Surrogate-model predictions for materials that may not exist.

compound, space group, method, minimum plasma energy ħω_p [eV]
Cr3Co2Mg2, R3m, ML-DFT (r2SCAN), 1.23
In5S, Cm, ML-DFT (r2SCAN), 3.89
Tb-Co-In compound TbCoIn, P-62m, ML-DFT (r2SCAN), 1.73
B3Te2S4, P3m1, ML-r2SCAN+rVV10, 0.04
Ge2AgAl, P2_1/m, ML-DFT (r2SCAN), 2.61
Y-Pd-Ni compound Y11Pd4Ni9, Pmm2, ML-DFT (r2SCAN), 2.08
Y8C3Sb2N3, P-3m1, ML-DFT (r2SCAN), 0.44
Ge5Ru6Zn, Immm, ML-DFT (r2SCAN), 5.51
Sb4P2S, R-3m, ML-r2SCAN+rVV10, 1.14
La-Y-Sn compound La2YSn2, P4/mbm, ML-DFT (r2SCAN), 1.66
Al-Nb compound AlNb3, P4/mmm, ML-DFT (r2SCAN), 3.75
Pd-Cu-Zn compound Pd3CuZn6, P2_1/m, ML-DFT (r2SCAN), 5.75